Predictions of a model fitted to DFT for known or invented materials (not first-principles results):

ML-r²SCAN+rVV10 predicts that Mg<sub>3</sub>Ag<sub>3</sub>BiSb<sub>4</sub> (space group P3c1) has an estimated energy band gap of 0.00 eV.